Task: estimate the ML-r2SCAN+rVV10 result for K3NaAu2Se7S22 [P21, monoclinic].
Answer: estimated E_gap 1.43 eV

Task: estimate the ML-r²SCAN result for CuSb2F [Cmcm, orthorhombic].
Answer: estimated E_gap 0.00 eV

Task: estimate the ML-r²SCAN result for NdZrCo14SiB6 [P-3m1, trigonal] (remark: 4f levels left out).
Answer: estimated E_gap 0.00 eV

Q: What does ML-r2SCAN+rVV10 give for Nb3SBr3Cl4 [P3m1]?
A: The estimated E_gap is 1.01 eV.